Approximate values from a learned model for known or invented materials.

ML-hybrid DFT (HSE06) run on KS2Tm in R-3m, Cl-on-S substitution (remark: further charges may be stable; 4f levels left out) finished: (0/+1) level relative to the valence band maximum = 3.25 eV
ML-r²SCAN+rVV10 run on C4H9FNO3As in P212121 finished: hole effective mass m_p* = 11.2 m0
ML-r²SCAN with HSE06 band edges run on interface between RuB2 and InGaP2(110) (remark: this method failed a lab check) finished: n-type Schottky barrier = 0.74 eV
ML-r²SCAN+rVV10 run on YMnPS in P21/m finished: estimated band-gap energy = 0.53 eV
ML-DFT (r2SCAN) run on Au5Zr3 in I4/mcm finished: bulk modulus B_0 = 151 GPa
ML-r²SCAN+rVV10 run on PtTe/single-layer BiOBr junction finished: unrelaxed interfacial cleavage energy = 0.24 J m-2
ML-hybrid DFT (HSE06) run on gallium(III) arsenate in Cmcm finished: ion-clamped dielectric constant = 3.34
ML-DFT (r2SCAN) run on ErGeP in Pnma, neutral missing Er atom, Er-rich chemical potentials finished: E_f = 5.09 eV
ML-hybrid DFT (HSE06) run on tritin tetranitride in Fd-3m, vanadium-on-Sn substitution (remark: further charges may be stable) finished: (−1/0) level relative to the valence band maximum = 1.58 eV
ML-DFT (r2SCAN) run on crystalline Nb3HfC4 on top of a-HfO2 (remark: a learned potential made the glass; this method failed a lab check) finished: gate electrode EWF = 4.11 eV
ML-r²SCAN with HSE06 band edges run on interface between Rh2P and AlGaN2(10-10) (remark: this method failed a lab check) finished: n-type Schottky barrier = 1.87 eV
ML-DFT (r2SCAN) run on Sc2Se3Sn2 in Cm finished: bulk modulus B_0 = 47.1 GPa
ML-DFT (r2SCAN) run on amorphous Si88Ti12 oxide (remark: a learned potential made the glass) finished: estimated band gap (tail states included) = 4.03 eV
ML-hybrid DFT (HSE06) run on AlPSZn in Pmc21, Ti-on-Al substitution (remark: further charges may be stable) finished: (−1/0) level relative to the valence band maximum = 2.37 eV
ML-r²SCAN+rVV10 run on amorphous Sb12Te37S51 (remark: a learned potential made the glass) finished: formation energy = 0.05 eV/atom
ML-DFT (r2SCAN) run on NaTi6O12 in I41/a finished: ρ(300 K) = 141 micro-ohm cm
ML-DFT (r2SCAN) run on ordered BaCoAs0.5P1.5 in Fmm2 finished: estimated band-gap energy = 0.00 eV
ML-DD-RSH-CAM run on gallium monoselenide in P-6m2, Sb-on-Se substitution (remark: further charges may be stable) finished: (−1/0) level relative to the valence band maximum = 0.41 eV
ML-DFT (r2SCAN) run on strontium magnesium molybdenum oxide in P21/c finished: bulk modulus B_0 = 140 GPa
ML-r²SCAN, quasi-harmonic to first order run on Ba3OSb in Cmcm finished: mean linear thermal expansion coefficient at room temperature from r2SCAN = 17.2 ppm/K
ML-DFT (r2SCAN) run on Ba4CuGe6Pt4Zn4 in Cm finished: ρ(300 K) = 53 micro-ohm cm
ML-DFT (r2SCAN) run on Li3YO3 in Pc (remark: without LO-TO splitting) finished: maximum zone-center phonon frequency (no LO-TO splitting) = 665 cm^-1
ML-r²SCAN+rVV10 run on amorphous 77.3TiO2·22.7Ta2O5 (remark: a learned potential made the glass) finished: Young's modulus E = 107 GPa
ML-DFT (r2SCAN) run on C2O3Sr2Zr3(10-17) surface in R-3m finished: surface energy = 1.15 J m-2